Values estimated by a neural network for materials that may not exist (not calculations).

SnTl4Na2TeO12 (space group #65) by ML-r2SCAN meta-GGA => bulk modulus 119 GPa
hafnium thorium germanide (Hf4ThGe) (space group #124) by ML-r2SCAN meta-GGA => predicted band gap 0.00 eV
I-42d CuAlS2(110) on P42/mnm TiO2(100) by ML-r²SCAN+rVV10 with HSE06 band edges => valence offset (film less substrate) 2.21 eV
amorphous Ti16.8Lu13.9Zr5O64.3 by ML-r²SCAN+rVV10 (remark: a learned potential made the glass) => Young's modulus 124 GPa